ML-DFT-r2SCAN predicts that Sr7Be3Si7Ge7Ir15 (space group P1) has an unscreened free-electron (Drude) plasma energy of 2.21 eV. ML-DFT-r2SCAN predicts that Sr2ZnRh4As3 (space group P-4m2) has an unscreened free-electron (Drude) plasma energy of 3.48 eV. ML-DFT-r2SCAN predicts that BaCoPdAl5 (space group Imm2) has an unscreened free-electron (Drude) plasma energy of 4.05 eV. ML-DFT-r2SCAN gives Ba2Pd3AuSn4 (space group P-4m2) an unscreened free-electron (Drude) plasma energy of 4.34 eV.